Properties predicted by machine learning for known or invented materials:

With ML-DFT (r2SCAN), we obtain for tetragonal Pd5Ti4Mg [P4/mmm, tetragonal] a transverse sound speed of 2.58 km/s.
With ML-r²SCAN+rVV10, we obtain for orthorhombic PuLa3TeS [Immm, orthorhombic] a transverse sound speed of 2.00 km/s.
With ML-DFT (r2SCAN), we obtain for orthorhombic Rh2Ta [Cmcm, orthorhombic] a transverse sound speed of 2.51 km/s.
With ML-DFT (r2SCAN), we obtain for rhombohedral AcLaB4C2 [R-3m, rhombohedral] a transverse sound speed of 3.81 km/s.
Calculations on tetragonal SnFe18Cr3Zr12 [P4/mmm, tetragonal] with ML-DFT (r2SCAN) yield a transverse sound speed of 2.74 km/s.
Calculations on tetragonal HfBe2Nd2O7 [P-421m, tetragonal] with ML-DFT (r2SCAN) yield a transverse sound speed of 3.48 km/s.
Calculations on trigonal Sr12Y4B3IrAu12 [P3m1, trigonal] with ML-DFT (r2SCAN) yield a transverse sound speed of 1.50 km/s.
Calculations on tetragonal ZrTi5 [P4/mmm, tetragonal] with ML-DFT (r2SCAN) yield a transverse sound speed of 2.70 km/s.
Calculations on orthorhombic GaRh2B [Cmcm, orthorhombic] with ML-DFT (r2SCAN) yield a transverse sound speed of 2.91 km/s.
Calculations on tetragonal Ca14PuZn2P2Pd2 [P4mm, tetragonal] with ML-DFT (r2SCAN) yield a transverse sound speed of 2.35 km/s.
With ML-DFT (r2SCAN), we obtain for cubic TiCa6O8 [Fm-3m, cubic] a transverse sound speed of 4.85 km/s.
Calculations on SrY2Se4 [Pnma] with ML-r²SCAN+rVV10 yield a transverse sound speed of 2.44 km/s.
Calculations on orthorhombic Y7Si6 [Pnma, orthorhombic] with ML-DFT (r2SCAN) yield a transverse sound speed of 3.48 km/s.
Calculations on orthorhombic Au2PdSr4 [Amm2, orthorhombic] with ML-DFT (r2SCAN) yield a transverse sound speed of 1.53 km/s.
Calculations on tetragonal Pb2Mn5Sm6O19 [I4/mmm, tetragonal] with ML-DFT (r2SCAN) yield a transverse sound speed of 3.01 km/s.
With ML-DFT (r2SCAN), we obtain for trigonal Hg4Zr4Sc3B12 [P-3m1, trigonal] a transverse sound speed of 3.36 km/s.
With ML-DFT (r2SCAN), we obtain for La2MgCo3Si4 [P-4m2] a transverse sound speed of 3.45 km/s.
With ML-DFT (r2SCAN), we obtain for orthorhombic Ni5RhSr6 [Immm, orthorhombic] a transverse sound speed of 1.99 km/s.
With ML-DFT (r2SCAN), we obtain for tetragonal IrNiCaAs2 [I-4m2, tetragonal] a transverse sound speed of 1.79 km/s.
With ML-DFT (r2SCAN), we obtain for tetragonal Cu3FeY5Ca3Ba4 [P4/mmm, tetragonal] a transverse sound speed of 1.62 km/s.
Calculations on monoclinic C9H13NYS2 [P21/m, monoclinic] with ML-r²SCAN+rVV10 yield a transverse sound speed of 2.18 km/s.
With ML-r²SCAN+rVV10, we obtain for orthorhombic Cs5SiP3 [Pnma, orthorhombic] a transverse sound speed of 1.48 km/s.
Calculations on orthorhombic SnMgAs14 [Pnma, orthorhombic] with ML-DFT (r2SCAN) yield a transverse sound speed of 1.81 km/s.
With ML-DFT (r2SCAN), we obtain for tetragonal Cu4PtNi4 [I4/mmm, tetragonal] a transverse sound speed of 2.59 km/s.
With ML-DFT (r2SCAN), we obtain for tetragonal InCo3Ba4 [P4/mmm, tetragonal] a transverse sound speed of 1.50 km/s.
With ML-r²SCAN+U+rVV10, we obtain for cubic MnPb2SrBr8 [Pm-3n, cubic] a transverse sound speed of 1.51 km/s.
With ML-DFT (r2SCAN), we obtain for orthorhombic ZnNiZr [Imma, orthorhombic] a transverse sound speed of 2.84 km/s.
With ML-DFT (r2SCAN), we obtain for tetragonal AlMg2Sc3 [P4/mmm, tetragonal] a transverse sound speed of 3.66 km/s.
Calculations on orthorhombic IrW2Ti [Ama2, orthorhombic] with ML-DFT (r2SCAN) yield a transverse sound speed of 2.94 km/s.
Calculations on monoclinic Ni4RhFe2 [P2/m, monoclinic] with ML-DFT (r2SCAN) yield a transverse sound speed of 3.11 km/s.
With ML-r²SCAN+rVV10, we obtain for trigonal In8BeTe4SeS [P3, trigonal] a transverse sound speed of 1.67 km/s.
With ML-r²SCAN+U, we obtain for rhombohedral MnBe6F12 [R-3, rhombohedral] a transverse sound speed of 2.95 km/s.